# Output of a DFT surrogate for materials that may not exist

Sc2GeTe in P4/mmm was studied in ML-r2SCAN, where its N(E_F) equals 0.170 per eV per atom. Within ML-r2SCAN, Li4ScPd3 in Immm is found to have a N(E_F) of 0.335 per eV per atom. Within ML-r2SCAN, AgNi3Al2 in Pmc21 is found to have a N(E_F) of 0.377 per eV per atom. Within ML-r2SCAN, Ti7AlB8C2 in P-3m1 is found to have a N(E_F) of 0.226 per eV per atom.